Estimates for ideal, clean interfaces

cubic Ir(100)/orthorhombic IrSi(010) by surrogate r²SCAN+rVV10 -> work of separation 4.78 J/m²
monoclinic CuNbO3(110)/tetragonal TeO2(101) by surrogate r²SCAN+rVV10 -> work of separation 0.84 J/m²